These calculated values have been blurred a little, so none is exact

With approximate HSE06, we obtain for the nearest-neighbour pair of Sn at a site normally held by Ga and a single Si atom replacing As in zinc-blende GaAs a binding energy (positive if they attract) (between neutral defects) of 2.15 eV.
Calculations on the Mg_Al-Zr_Al pair in alpha-Al2O3 [R-3c] with approximate HSE06 yield a binding energy (positive if they attract) (Mg_Al(0) + Zr_Al(+1) → Mg_Al–Zr_Al(+1)) of 0.22 eV.
Calculations on the O_i defect and C occupying one Si site side by side in diamond cubic Si [Fd-3m] with approximate HSE06 yield a charge-conserving binding energy for C_Si(0) + O_i(0) → C_Si–O_i(0) of 0.67 eV.
Calculations on the nearest-neighbour pair of the Cl-on-S substitution and Cl occupying one S site in 2H-MoS2 [P63/mmc] with approximate HSE06 yield a binding energy for all-neutral constituents of 0.69 eV.
With approximate HSE06, we obtain for substitutional C on the Si sublattice beside a C_N substitution in beta-Si3N4 a binding energy of the neutral pair of -0.04 eV.
With approximate HSE06, we obtain for the Si-on-In substitution in the first coordination shell of O on the P sublattice in cubic InP [F-43m] a charge-neutral pair binding energy of 1.19 eV.
Calculations on an O interstitial beside substitutional B on the Si sublattice in 4H-SiC with approximate HSE06 (remark: B_Si–O_i can rearrange into a lower defect) yield a neutral binding energy of 1.6 eV.
With approximate HSE06, we obtain for a single As atom replacing Si paired with As at a site normally held by Si at nearest-neighbour distance in quartz (SiO2) [P3221] an equilibrium binding energy at the valence band's top of -1.28 eV.
With approximate HSE06, we obtain for F in place of one O atom paired with substitutional N on the O sublattice in rock-salt MgO (remark: F_O–N_O(+4) may not be converged; N_O(+4) may not be converged) a binding energy (Fermi level at the valence band's top) of -0.57 eV.
Calculations on the F_O-Sr_Hf complex in baddeleyite-type HfO2 with approximate HSE06 (remark: the host may rearrange around F_O–Sr_Hf(+1); the host may rearrange around Sr_Hf(0)) yield a binding energy (attraction positive) for F_O(+1) + Sr_Hf(0) → F_O–Sr_Hf(+1) of 0.3 eV.
Calculations on P occupying one Si site directly beside P on the Si sublattice in zircon, ZrSiO4 with approximate HSE06 yield a binding energy with the Fermi level at mid-gap of -0.53 eV.
Calculations on the Ge_In-F_i pair in cubic In2O3 with approximate HSE06 (remark: Ge_In–F_i can rearrange into a lower defect; F_i can rearrange into a lower defect) yield a complex binding energy for total charge 0 of 0.49 eV.